BaCa3Hf4O12 (P4/mmm), (201) surface by ML-r2SCAN => surface energy σ 1.35 J m⁻²
R-3c TeO3(0001) on F-43m InP(110) by ML-r²SCAN+rVV10 with HSE06 band edges => valence band step from the substrate to the film -2.44 eV
Ca4SrP8 (C2/m), P-site C (C_P) by ML-HSE06 (remark: further charges may be stable) => (-/0) level relative to the valence band maximum 0.68 eV
Pt5Ni4TiF (Cmcm) by ML-r2SCAN => compression modulus 203 GPa
Te3Ge(42-1) surface (C2/m) by ML-r²SCAN+rVV10 => workfunction 4.74 eV
Bi4Ca10O3 (I4/mmm) by ML-r²SCAN+rVV10 => formation energy from the elements -1.76 eV atom⁻¹
Fe7ZrN8 (Fm-3m), neutral Fe vacancy (V_Fe), in the iron-rich limit by ML-r2SCAN => E_f 1.08 eV
SnGeSiS6 (P21/c) by ML-HSE06 => estimated bandgap 2.90 eV